Estimates for ideal, clean interfaces

Calculations on the CuAl2-type ditungsten boride (101)/vanadium(110) interface with ML-predicted r2SCAN+rVV10 (remark: this method has passed no lab check, and failed one on pairs that react) yield a work of separation W_sep of 5.65 J m⁻². Calculations on tetragonal pentavanadium trisilicide (100) grown on layered antiperovskite Na4OI2(001) with ML-predicted r2SCAN+rVV10 (remark: this method failed a lab check: work of separation) yield a work of separation W_sep of 0.88 J m⁻². With ML-predicted r2SCAN+rVV10, we obtain for tetragonal cadmium germanium arsenide (100) grown on orthorhombic germanium selenide (001) a work of separation W_sep of 0.5 J m⁻². Calculations on bcc lithium(111) grown on hexagonal LiPd(10-11) with ML-predicted r2SCAN+rVV10 yield a work of separation W_sep of 1.55 J m⁻². With ML-predicted r2SCAN+rVV10, we obtain for α-Ga(100) grown on hexagonal Hf5Ge3(10-11) a work of separation W_sep of 2.6 J m⁻². Calculations on mullite-type Bi2Al4O9(010) grown on rock-salt potassium hydride (110) with ML-predicted r2SCAN+rVV10 yield a work of separation W_sep of 0.64 J m⁻². With ML-predicted r2SCAN+rVV10, we obtain for Pm-3n V3Si(111) on P63mc ZnO(0001)B (remark: this method failed a lab check: work of separation) a work of separation W_sep of 4.09 J m⁻². With ML-predicted r2SCAN+rVV10, we obtain for orthorhombic YGe3(001) grown on hexagonal Ti2AlC(0001) a work of separation W_sep of 3.51 J m⁻². With ML-predicted r2SCAN+rVV10, we obtain for tetragonal trinickel phosphide (101) grown on monoclinic tantalum diantimonide (10-1) a work of separation W_sep of 1.89 J m⁻². Calculations on tetragonal dihafnium silicide (101) grown on hexagonal titanium monoselenide (10-10) with ML-predicted r2SCAN+rVV10 yield a work of separation W_sep of 1.8 J m⁻². With ML-predicted r2SCAN+rVV10, we obtain for monoclinic gallium oxide (100) grown on rhombohedral cesium oxide (0001) a work of separation W_sep of 0.45 J m⁻². With ML-predicted r2SCAN+rVV10, we obtain for bcc tantalum(110) grown on orthorhombic iron diselenide (101) (remark: this method failed a lab check: work of separation) a work of separation W_sep of 3.2 J m⁻². Calculations on cubic Ca3SnO(100) grown on tetragonal actinium oxybromide (001) with ML-predicted r2SCAN+rVV10 yield a work of separation W_sep of 0.24 J m⁻². With ML-predicted r2SCAN+rVV10, we obtain for Au(001) on HfO2(001) (baddeleyite structure) (remark: this method failed a lab check: a work of adhesion's change between two substrates) a work of separation W_sep of 0.82 J m⁻². With ML-predicted r2SCAN+rVV10, we obtain for AuCu3-type TmIn3(110) grown on cubic ZrRu(100) a work of separation W_sep of 3.57 J m⁻². With ML-predicted r2SCAN+rVV10, we obtain for the rock salt-type magnesium oxide (110)/scandium(0001) interface (remark: this method failed a lab check: a work of adhesion's change between two substrates) a work of separation W_sep of 2.44 J m⁻².